Every entry in this file is a machine-learned estimate of what the listed functional would return, not a calculated or measured result. Some random noise has been added.

Result for a single Cu interstitial and a single Nb atom replacing Si on neighbouring sites in SiGe, surrogate HSE06 level, binding energy (drop in energy from two distant neutral defects to one neutral pair): 2.1 eV.
In surrogate HSE06, the attachment energy (one extra neutral interstitial joining a neutral cluster, positive if bound) associated with Ge (Fd-3m) containing one Li atom in an interstitial position attached to the vacancy-centred C2V cluster is 3.21 eV.
The surrogate r2SCAN interfacial dopant segregation energy for a single Sb atom replacing Si at the SiGe(110) face beneath a layer of Nb3Rh (relaxed from COD 1538197) (remark: an idealized interface) is -1.7 eV.
Within surrogate r2SCAN, the segregation energy (best interface site versus semiconductor bulk, negative values favour pile-up) for one Mg atom in place of a host Si atom at the interface of Si(001) with an overlayer of amorphous Lu0.8Ti0.2O1.6 (remark: an idealized interface; a learned potential made the glass) comes to -1.7 eV.
For the defect-pair binding energy for a defect pair in Si with one Ti atom in an interstitial position next to substitutional Ti on the Si site (remark: all defects neutral), the surrogate HSE06 value is 1.7 eV.
If surrogate HSE06 is used for the 1NN complex of the Sn monovacancy with the La-on-Sn substitution in SnO2, the resulting binding energy (cost of moving the two defects far apart, all species neutral) is 0.19 eV.
For the complex formed when an interstitial Hf atom joins a dopant-vacancy complex of composition Sb2V in silicon (remark: all defects neutral), surrogate HSE06 gives the interstitial-to-cluster binding energy as 2.5 eV.
Estimated interface segregation energy for an interstitial Nb atom at the plane of contact between ScGe and SiGe(110) (remark: an idealized interface) (surrogate r2SCAN): about -0.97 eV.
The segregation energy for B at an interstitial site at the interface of Ge(001) with an overlayer of amorphous Ga2O3 (remark: an idealized interface; a learned potential made the glass), according to surrogate r2SCAN, is -5.10 eV.
Estimated defect-pair binding energy (all species neutral, positive for attraction) for LaAlO3 (R-3c) containing a vacancy on the O sublattice and Fe substituting for Al as nearest neighbours (surrogate HSE06): about 1.4 eV.
The surrogate r2SCAN data give the interface segregation energy for the CaAl2/Si(111) heterointerface hosting a single B atom replacing Si (remark: an idealized interface) as about -0.6 eV.
Result for F at an interstitial site at the buried interface of Ga-covered Si(110) (remark: an idealized interface), surrogate r2SCAN level, interface segregation energy (referenced to the dopant inside the semiconductor, negative if the best interface site attracts it): -2.0 eV.
This section concerns a complex of Pd occupying one Ga site and the O-on-Sb substitution at nearest-neighbour separation in zinc-blende GaSb, whose neutral binding energy (referenced to the two isolated neutral defects, positive if pairing is favoured) in surrogate HSE06 is 0.7 eV.
The interfacial work of separation (both surfaces relaxed, impurity retained by the one that binds it more strongly) for Cd(0001) in contact with HfC(001) (rock salt structure) across an interface containing an amount of O equivalent to 0.87 ML (remark: this method has passed no lab check, and failed one on pairs that react), according to surrogate r2SCAN+rVV10, is 1.8 J/m².
Estimated segregation energy (final minus initial energy as the dopant leaves the semiconductor interior for the best interface site) for one W atom in an interstitial position sitting between the MoSi2 film and the Ge(111) surface (remark: an idealized interface) (surrogate r2SCAN): about -3.2 eV.
If surrogate HSE06 is used for the nearest-neighbour configuration of an interstitial Ru atom and In substituting for Si in orthorhombic Si2N2O (remark: all defects neutral), the resulting pair binding energy is 5.05 eV.
